ML-r2SCAN predicts that La3Hf2Po2Sb15 in R3m has an intrinsic resistivity at 300 K of 75 μΩ-cm. ML-r2SCAN predicts that Co2GeS4 in Fd-3m has an intrinsic resistivity at 300 K of 66 μΩ-cm. ML-r2SCAN predicts that Cu5RuO4 in P2/m has an intrinsic resistivity at 300 K of 66 μΩ-cm. ML-r2SCAN gives LaFeSn in P63mc an intrinsic resistivity at 300 K of 161 μΩ-cm. ML-r2SCAN predicts that Sr2AlSnS5 in Pm has an intrinsic resistivity at 300 K of 101 μΩ-cm. ML-r2SCAN gives DyCdAl in P-62m an intrinsic resistivity at 300 K of 38.8 μΩ-cm. ML-r2SCAN gives SiP in I4mm an intrinsic resistivity at 300 K of 7.7 μΩ-cm. ML-r2SCAN gives Hf2Zn3Ag3Mo4Pd18 in Cmmm an intrinsic resistivity at 300 K of 27.3 μΩ-cm.